A fitted model's guesses for materials that may not exist (not simulated directly)

[ML-r²SCAN] Mg5ScW4 (No. 123): daylight through a 10 nm film = 20.7 %
[ML-r²SCAN] CuMo4NbRu2Y4Zn (No. 166): daylight through a 10 nm film = 16.2 %
[ML-r²SCAN] RhAg2Au9 (P4/mmm): daylight through a 10 nm film = 33.3 %
[ML-r²SCAN] Ge12La4Zn (No. 229): daylight through a 10 nm film = 16.7 %
[ML-r²SCAN] Mo2Rh4SbTaTi6 (No. 119): daylight through a 10 nm film = 12.6 %
[ML-r²SCAN] Ga4Mo3Pd2 (No. 12): daylight through a 10 nm film = 19.1 %
[ML-r²SCAN] Ge3NY2Zn4 (No. 115): daylight through a 10 nm film = 19.6 %
[ML-r²SCAN] Nb3Os4Zr (No. 47): daylight through a 10 nm film = 14.9 %
[ML-r²SCAN] Hf3Al2Zn4Pt2 (R-3): daylight through a 10 nm film = 20.8 %
[ML-r²SCAN] LaMg4Pd3Pt6Zn (No. 99): daylight through a 10 nm film = 24.9 %
[ML-r²SCAN] HfNi6Ga2 (P-3m1): daylight through a 10 nm film = 25.7 %
[ML-r²SCAN] In3Y3Zn2 (No. 63): daylight through a 10 nm film = 30.5 %
[ML-r²SCAN] AgSbTe (No. 12): daylight through a 10 nm film = 19.3 %
[ML-r²SCAN] Po3Sb2 (No. 12): daylight through a 10 nm film = 16.2 %
[ML-r2SCAN+rVV10] PuSr3Te8Y3 (No. 1): daylight through a 10 nm film = 76.8 %
[ML-r²SCAN] Ir7Re (No. 225): daylight through a 10 nm film = 9.3 %